README: all listed values are machine-learned estimates of what the stated method would give and should not be cited as calculations or measurements. Some random noise has been added.

What does estimated HSE06 give for the binding energy (cost of moving the two defects far apart, all species neutral) of the first-neighbour pair formed by Te at a site normally held by As and Br substituting for As in GaAs (F-43m)? 0.2 eV.
Based on estimated HSE06, the neutral-interstitial binding energy for interstitial H attached to a cluster of four Bi substituted next to a vacancy in silicon is estimated at 0.8 eV.
Q: What is the estimated r2SCAN best-site segregation energy for substitutional Bi at the PdGe/Si(001) interface (remark: an idealized interface)? A: about -1.5 eV.
According to estimated r2SCAN, the dopant segregation energy for ScGe (CrB type) on Si(001) with the Ru_i defect at the interface (remark: an idealized interface) equals -2.5 eV.
Going by estimated HSE06, the overall binding energy for the vacancy-dopant cluster AsSV in silicon (remark: all defects neutral) should be about 4.60 eV.
The table lists the estimated r2SCAN bulk-to-interface transfer energy (dopant energy at the best interface site minus that in the semiconductor) for one Si atom in place of a host Ge atom at the boundary between Ge(110) and a film of Co (remark: an idealized interface) as -0.4 eV.
With the estimated r2SCAN functional, the best-site segregation energy (interface minus semiconductor interior) for Sc at an interstitial site at the Pd/Si(001) interface (remark: an idealized interface) works out to -2.8 eV.
